ML-r²SCAN gives TiRh4Ir intermetallic (space group Cmmm) a real relative permittivity (n² − k²) at 633 nm of -14.2.
ML-r²SCAN gives ZrAu4Ga intermetallic (space group F-43m) a real relative permittivity (n² − k²) at 633 nm of -1.7.
ML-r²SCAN gives the hafnium vanadium oxide HfVO (space group P4/nmm) a real relative permittivity (n² − k²) at 633 nm of 6.4.
ML-r²SCAN gives the lanthanum nickel silicide La2NiSi (space group Amm2) a real relative permittivity (n² − k²) at 633 nm of 0.2.
ML-r²SCAN gives LaNi5Sn2 intermetallic (space group Immm) a real relative permittivity (n² − k²) at 633 nm of -5.8.
ML-r²SCAN gives Al6GaSiNi12 (space group C2/c) a real relative permittivity (n² − k²) at 633 nm of -4.4.
ML-r²SCAN predicts that Zr3Ga7In4 (space group C2/m) has a real relative permittivity (n² − k²) at 633 nm of -3.7.
ML-r²SCAN predicts that Na2Sr3Ca4Zn6 intermetallic (space group P4/nmm) has a real relative permittivity (n² − k²) at 633 nm of -9.6.
ML-r²SCAN predicts that Hf4SiAs3 (space group P63/mmc) has a real relative permittivity (n² − k²) at 633 nm of 0.8.
ML-r²SCAN gives the zirconium iridium germanide Zr3Ir2Ge3 (space group Cmcm) a real relative permittivity (n² − k²) at 633 nm of 6.8.
ML-r²SCAN predicts that Sc7Ni3SnIr2 intermetallic (space group Pbam) has a real relative permittivity (n² − k²) at 633 nm of -0.2.
ML-r²SCAN predicts that TaAl2VPd4 intermetallic (space group I4/mcm) has a real relative permittivity (n² − k²) at 633 nm of 1.3.
ML-r²SCAN gives the calcium platinum germanide Ca2PtGe7 (space group P-4m2) a real relative permittivity (n² − k²) at 633 nm of 1.9.
ML-r²SCAN predicts that MnFeNi14 (space group P4/mmm) has a real relative permittivity (n² − k²) at 633 nm of -11.2.
ML-r²SCAN predicts that Ti6MnIn2 intermetallic (space group P-62m) has a real relative permittivity (n² − k²) at 633 nm of 3.5.
ML-r²SCAN predicts that Sc4Mg3Ag intermetallic (space group R-3m) has a real relative permittivity (n² − k²) at 633 nm of -3.8.